A fitted model's guesses for real and hypothetical materials (not calculations).

With ML-r²SCAN+rVV10, we obtain for a neutral missing selenium atom (V_Se) in tetragonal Cd3 Mg1 Se4 (space group I-42m, no. 121) (Se-rich growth conditions) a formation energy of 3.20 eV.
Calculations on a neutral missing indium atom (V_In) in cubic In1 Ni4 Sr1 (space group F-43m, no. 216) (In-rich growth conditions) with ML-r2SCAN yield a formation energy of 1.78 eV.
With ML-r2SCAN, we obtain for a neutral Rh vacancy in TaRhSn (space group F-43m) (Rh-rich) a formation energy of 4.65 eV.
Calculations on a neutral C vacancy in CsB2C12 (space group P6/m) (C-rich) with ML-r2SCAN yield a formation energy of 4.22 eV.
With ML-r²SCAN+rVV10, we obtain for a neutral Ni vacancy in Y2NiBi (space group Pnma) (Ni-rich) a formation energy of 0.96 eV.
With ML-r2SCAN, we obtain for a neutral missing magnesium atom (V_Mg) in trigonal Al8 La1 Mg3 (space group P3m1, no. 156) (Mg-rich growth conditions) a formation energy of 0.83 eV.
With ML-r2SCAN, we obtain for a neutral Pd vacancy in CaPdIn (space group P-62m) (Pd-rich) a formation energy of 1.47 eV.
With ML-r2SCAN, we obtain for a neutral missing carbon atom (Va_C) in orthorhombic C2 Ta1 V2 (space group Fddd, no. 70) (C-rich growth conditions) a formation energy of 1.79 eV.
Calculations on a neutral missing nitrogen atom (V_N) in orthorhombic Mo2 N3 Nb1 (space group Pmn21, no. 31) (N-rich growth conditions) with ML-r2SCAN yield a formation energy of 2.39 eV.
With ML-r2SCAN, we obtain for a neutral missing tantalum atom (V_Ta) in cubic Co1 Rh1 Ta1 Zn1 (space group F-43m, no. 216) (Ta-rich growth conditions) a formation energy of 2.67 eV.
Calculations on a neutral missing antimony atom (V_Sb) in tetragonal Ba3 P1 Sb14 Sr7 Zn7 (space group P4/nmm, no. 129) (Sb-rich growth conditions) with ML-r2SCAN yield a formation energy of 0.69 eV.
With ML-r2SCAN, we obtain for a neutral missing oxygen atom (V_O) in rhombohedral Ca1 Ir1 O6 Pb2 (space group R-3m, no. 166) (O-rich growth conditions) a formation energy of 1.08 eV.
With ML-r2SCAN, we obtain for a neutral missing germanium atom (V_Ge) in orthorhombic Ge11 Ni18 Sc6 (space group Immm, no. 71) (Ge-rich growth conditions) a formation energy of 2.11 eV.
With ML-r²SCAN+rVV10, we obtain for a neutral missing sulfur atom (V_S) in rhombohedral S3 Yb1 Zr1 (space group R-3, no. 148) (S-rich growth conditions) a formation energy of 4.63 eV.
Calculations on a neutral Te vacancy in AgCu2VTe4 (space group P-42m) (Te-rich) with ML-r2SCAN yield a formation energy of 2.80 eV.
With ML-r2SCAN, we obtain for a neutral missing indium atom (V_In) in rhombohedral In2 Ni3 U2 (space group R3m, no. 160) (In-rich growth conditions) a formation energy of 2.20 eV.
Calculations on a neutral missing antimony atom (V_Sb) in cubic Cu1 Sb1 Sc3 (space group Pm-3m, no. 221) (Sb-rich growth conditions) with ML-r2SCAN yield a formation energy of 3.83 eV.
Calculations on a neutral missing vanadium atom (Va_V) in orthorhombic Bi1 Sr1 V1 (space group Pccm, no. 49) (V-rich growth conditions) with ML-r²SCAN+rVV10 yield a formation energy of 0.69 eV.
Calculations on a neutral missing sulfur atom (V_S) in orthorhombic Cd1 Cu2 S2 Sn1 Te2 (space group Fmm2, no. 42) (S-rich growth conditions) with ML-r²SCAN+rVV10 yield a formation energy of 1.89 eV.
Calculations on a neutral O vacancy in Bi2Sc4O9 (space group P1) (O-rich) with ML-r2SCAN yield a formation energy of 4.23 eV.
Calculations on a neutral missing selenium atom (V_Se) in orthorhombic As2 Se7 Sr10 (space group Pnnm, no. 58) (Se-rich growth conditions) with ML-r2SCAN yield a formation energy of 5.04 eV.
With ML-r2SCAN, we obtain for a neutral missing oxygen atom (V_O) in orthorhombic Fe1 Mn1 O5 Y1 (space group Pbam, no. 55) (O-rich growth conditions) a formation energy of 3.37 eV.
With ML-r2SCAN, we obtain for a neutral missing calcium atom (V_Ca) in trigonal Ca1 Rh3 Te6 (space group P-31m, no. 162) (Ca-rich growth conditions) a formation energy of 3.64 eV.
With ML-r2SCAN, we obtain for a neutral missing uranium atom (V_U) in rhombohedral Li6 Pd12 U1 (space group R-3, no. 148) (U-rich growth conditions) a formation energy of 5.09 eV.
Calculations on a neutral missing sulfur atom (V_S) in tetragonal Dy4 S7 (space group P-4m2, no. 115) (S-rich growth conditions) with ML-r2SCAN yield a formation energy of 0.70 eV.
With ML-r²SCAN+rVV10, we obtain for a neutral Ac vacancy in RbAcSiSe4 (space group P21/m) (Ac-rich) a formation energy of 8.48 eV.
Calculations on a neutral missing zinc atom (V_Zn) in cubic Ga1 S27 Zn26 (space group F-43m, no. 216) (Zn-rich growth conditions) with ML-r2SCAN yield a formation energy of 0.64 eV.
Calculations on a neutral N vacancy in Hf4MoTh3N2 (space group R-3m) (N-rich) with ML-r2SCAN yield a formation energy of 4.20 eV.
With ML-r2SCAN, we obtain for a neutral missing oxygen atom (V_O) in rhombohedral Fe1 O6 Pr1 Sr4 (space group R-3m, no. 166) (O-rich growth conditions) a formation energy of 6.09 eV.
With ML-r2SCAN, we obtain for a neutral missing iridium atom (V_Ir) in tetragonal Ir4 La2 Si3 Sn1 (space group P-4m2, no. 115) (Ir-rich growth conditions) a formation energy of 1.60 eV.
Calculations on a neutral missing nickel atom (V_Ni) in rhombohedral Ni1 O4 Sr3 (space group R-3, no. 148) (Ni-rich growth conditions) with ML-r²SCAN+U yield a formation energy of 2.95 eV.
Calculations on a neutral missing iron atom (V_Fe) in cubic Fe8 Ta1 Ti7 (space group Pm-3m, no. 221) (Fe-rich growth conditions) with ML-r2SCAN yield a formation energy of 1.49 eV.